Surrogate-model predictions

AlN (aluminium nitride), Sn_Al-Ta_Al | estimated HSE06 | pairing energy (> 0 is attractive) for neutral defects 1.58 eV
4H-SiC in P63mc, vacancy of C next to interstitial Na | ML-estimated HSE06 (remark: shallow levels aren't counted) | (+3/+2) triple donor level above the valence band 0.85 eV
m-hafnium dioxide, Ca_Hf-Li_Hf | surrogate HSE06 | pairing energy (> 0 is attractive) for neutral defects 1.25 eV
Ir (iridium), He diffusing interstitially | estimated r2SCAN | migration barrier 0.48 eV
monoclinic gallia, V_Ga-Kᵢ | ML-estimated HSE06 (remark: shallow levels aren't counted) | (+1/0) donor level below the conduction band 2.98 eV
baddeleyite (zirconium oxide), Fe_Zr-W_Zr | ML-predicted HSE06 (remark: shallow levels aren't counted) | (+3/+2) triple donor level above the valence band 0.5 eV
Si (elemental silicon), Liᵢ-Liᵢ | ML-predicted HSE06 | pairing energy (> 0 is attractive) for Fermi energy at mid-gap -0.39 eV
InGaZnO₄ (indium gallium zinc oxide) in P2/m, Ca_In-Oᵢ, atomically ordered alloy | ML-HSE06 (remark: shallow levels aren't counted) | (+2/+1) double donor level above the valence band 0.1 eV
alpha-quartz silicon(IV) oxide, Feᵢ-Hᵢ | ML-predicted HSE06 | pairing energy (> 0 is attractive) for Feᵢ⁰ + Hᵢ⁺¹ ⇌ (Feᵢ–Hᵢ)⁺¹ 0.91 eV
MgO in Fm-3m, Ga on Mg's site next to I on O's site | surrogate HSE06 | pairing energy (> 0 is attractive) for Ga_Mg⁺¹ + I_O⁺¹ ⇌ (Ga_Mg–I_O)⁺² -0.06 eV
diamond-cubic carbon, W diffusing interstitially, +1 charge state | estimated r2SCAN | migration barrier 2.83 eV
SnO2 in P42/mnm, Fe migration by the vacancy mechanism, rutile, on Sn's site, paired with a vacancy of Sn, charge 0 | surrogate HSE06 | migration barrier 3.28 eV
A-type lanthanum(III) oxide, As_La-Beᵢ | surrogate HSE06 | pairing energy (> 0 is attractive) for Fermi energy at the conduction band edge 1.43 eV
h-boron nitride in P6₃/mmc, Fᵢ-Hᵢ | ML-predicted HSE06 | pairing energy (> 0 is attractive) for neutral defects 5.17 eV
alpha-aluminium oxide in R-3c, F_O-Sb_Al | estimated HSE06 | pairing energy (> 0 is attractive) for neutral defects 2.32 eV
2H-molybdenum(IV) sulfide, Nb_Mo-Cᵢ | estimated HSE06 | pairing energy (> 0 is attractive) for Nb_Mo⁻¹ + Cᵢ⁺¹ ⇌ (Nb_Mo–Cᵢ)⁰ 0.75 eV
AlAs (aluminium arsenide), Hf_Al-V_Al | estimated HSE06 | pairing energy (> 0 is attractive) for Hf_Al⁺¹ + V_Al⁰ ⇌ (Hf_Al–V_Al)⁺¹ 0.31 eV
antiferrodistortive strontium titanium oxide, As_O-Naᵢ | ML-estimated HSE06 | pairing energy (> 0 is attractive) for Fermi level at the host's own trapped hole's level -0.05 eV
rutile GeO2 in P42/mnm, Ga on Ge's site next to I on O's site | ML-estimated HSE06 (remark: shallow levels aren't counted) | (+2/+1) double donor level above the valence band 0.61 eV
zincblende Si₀.₅Ge₀.₅, F_Si-Re_Ge, atomically ordered alloy | estimated HSE06 (remark: shallow levels aren't counted) | (+1/0) donor level above the valence band 0.51 eV
beta-trisilicon tetranitride in P6₃/m, B_Si-Be_Si | estimated HSE06 (remark: shallow levels aren't counted) | (−2/−3) triple acceptor level above the valence band 2.62 eV
ordered Hf₀.₅Zr₀.₅O₂ in Pc, Mn_Hf-Cuᵢ, atomically ordered alloy | surrogate HSE06 | pairing energy (> 0 is attractive) for Mn_Hf⁻³ + Cuᵢ⁺¹ ⇌ (Mn_Hf–Cuᵢ)⁻² 1.39 eV
2H-tungsten(IV) selenide, Na_W-Nb_W | ML-estimated HSE06 | pairing energy (> 0 is attractive) for neutral defects 0.74 eV
GaN (gallium mononitride), Si_N-Liᵢ | ML-estimated HSE06 (remark: shallow levels aren't counted) | (+1/0) donor level above the valence band 1.02 eV